Cu on Cd's site in Cu2CdSiS4 (space group Pc) (in the growth that favours it most) was studied in ML-r2SCAN+rVV10 with HSE06 band edges (remark: further charges may be stable), where its formation energy (EF = Eg/2) equals -0.24 eV.
Zinc-site silver in orthorhombic ordered Hg₀.₂₅Zn₀.₇₅O (space group Pmn2₁) was studied in an ML model of the study of a defect (r2SCAN, against HSE06's band edges) (remark: further charges may be stable), where its defect formation energy at mid-gap under the most favorable growth conditions equals 2.07 eV.
Within ML-r2SCAN+rVV10 with HSE06 band edges, a beryllium-on-zinc antisite defect in tetragonal MgBe₂ZnTe₄ (space group I-4) (growth conditions giving the lowest defect formation energy) (remark: further charges may be stable) is found to have a formation energy (EF = Eg/2) of 0.00 eV.
A silver vacancy in monoclinic Ag₂In₂Se₃S (space group C2) (growth conditions giving the lowest defect formation energy) was studied in ML-r2SCAN+rVV10 with HSE06 band edges (remark: further charges may be stable), where its formation energy (EF = Eg/2) equals 0.45 eV.